A fitted model's guesses for possibly hypothetical materials.

Q: What does ML-r2SCAN+rVV10 give for Ga$_{2}$Zr$_{3}$Br$_{5}$ClO$_{3}$ in No. 11?
A: The valence-band hole effective mass is 1.0 m0.

Q: What does ML-r2SCAN meta-GGA give for Ti$_{5}$Sr$_{4}$CaO$_{15}$ in No. 123?
A: The valence-band hole effective mass is 2.0 m0.

Task: estimate the ML-r2SCAN+rVV10 result for C22H20Cl2O8 in P-1.
Answer: valence-band hole effective mass 8 m0

Q: What does ML-r2SCAN+rVV10 give for Be$_{2}$Li$_{2}$CsAtBr$_{6}$ in No. 14?
A: The valence-band hole effective mass is 3 m0.

Task: estimate the ML-r2SCAN meta-GGA result for Li$_{10}$Si$_{4}$Se$_{13}$ in No. 2.
Answer: valence-band hole effective mass 2.4 m0

Task: estimate the ML-r2SCAN+rVV10 result for Na$_{7}$FrGeS$_{12}$ in No. 15.
Answer: valence-band hole effective mass 5 m0

Q: What does ML-r2SCAN meta-GGA give for La$_{3}$K$_{4}$SbS$_{8}$ in No. 166?
A: The valence-band hole effective mass is 1.8 m0.

Task: estimate the ML-r2SCAN+rVV10 result for MnK$_{2}$As$_{2}$S$_{6}$ in No. 14.
Answer: valence-band hole effective mass 7 m0

Task: estimate the ML-r2SCAN meta-GGA result for GaS$_{2}$ in No. 2.
Answer: valence-band hole effective mass 2.0 m0

Q: What does ML-r2SCAN meta-GGA give for PuCuAcO$_{6}$ in No. 182?
A: The valence-band hole effective mass is 8 m0.

Task: estimate the ML-r2SCAN meta-GGA result for TaMg$_{2}$BO$_{6}$ in No. 62.
Answer: valence-band hole effective mass 4 m0

Task: estimate the ML-r2SCAN+U+rVV10 result for Co5(TeO3)4F2 in C2/c.
Answer: valence-band hole effective mass 11 m0

Q: What does ML-r2SCAN+rVV10, averaged at 300 K give for C$_{6}$H$_{10}$N$_{18}$O$_{2}$ in No. 88?
A: The ⟨m$_{h}$*⟩ is 10 m0.

Task: estimate the ML-r2SCAN+U result for TiBeAgO$_{4}$ in No. 12.
Answer: valence-band hole effective mass 3.0 m0

Task: estimate the ML-r2SCAN meta-GGA result for Al$_{9}$K$_{2}$Cs in No. 119.
Answer: valence-band hole effective mass 0.3 m0

Task: estimate the ML-r2SCAN meta-GGA result for Ti$_{2}$SrO$_{5}$ in No. 5.
Answer: valence-band hole effective mass 2.8 m0

Q: What does ML-r2SCAN+rVV10 give for C$_{6}$H$_{12}$CaO$_{14}$P$_{2}$ in No. 2?
A: The valence-band hole effective mass is 12 m0.

Task: estimate the ML-r2SCAN meta-GGA result for Cs$_{2}$CdCr$_{4}$O$_{14}$·2H$_{2}$O in No. 2.
Answer: valence-band hole effective mass 16 m0

Q: What does ML-r2SCAN+U give for CuCoAlO4 in Imma?
A: The valence-band hole effective mass is 2.4 m0.

Task: estimate the ML-r2SCAN meta-GGA result for Li2SrSiS4 in I-42m.
Answer: valence-band hole effective mass 1.0 m0

Q: What does ML-r2SCAN+rVV10 give for HgMgSi$_{2}$As$_{4}$ in No. 46?
A: The valence-band hole effective mass is 0.4 m0.

Task: estimate the ML-r2SCAN meta-GGA result for MgSr$_{2}$H$_{6}$ in No. 164.
Answer: valence-band hole effective mass 0.7 m0

Task: estimate the ML-r2SCAN+U+rVV10 result for Cr$_{2}$Sr$_{3}$O$_{8}$ in No. 5.
Answer: valence-band hole effective mass 7 m0

Task: estimate the ML-r2SCAN+rVV10 result for Tl$_{2}$K$_{3}$CsCl$_{10}$ in No. 187.
Answer: valence-band hole effective mass 5 m0